Estimates from a network trained on simulations for materials that may not exist

crystal & space group & case & theory & remark & result \\
\hline
CaGa2Te4 & I-42m & - & ML-r2SCAN+rVV10 & - & estimated electronic band gap 0.36 eV \\
bilayer ThNBr & - & - & ML-r2SCAN+rVV10 & this method failed a lab check & interlayer separation energy 0.368 J m⁻² \\
Bi$_{3}$PdGe$_{2}$O$_{11}$ & Pnnn, #48 & - & ML-r²SCAN & - & B$_{0}$ 129 GPa \\
Tb2Ti2O5Se2 & I4/mmm & Tb on Ti's site & ML-HSE06 & further charges may be stable; 4f levels left out & acceptor level (-1/0) above E$_{v}$ 0.00 eV \\